ML estimates (not first-principles results)

Within ML-r²SCAN+rVV10, 1L ZrNCl contacted by Pb(100) is found to have a unrelaxed work of separation of 0.28 J/m².
Within ML-r²SCAN with hybrid band edges, the a-Si<sub>0.6</sub>Zr<sub>0.4</sub>O<sub>1.22</sub>N<sub>0.52</sub>/GaN interface (remark: a learned potential made the glass; this method failed a lab check) is found to have an electron barrier of 1.98 eV.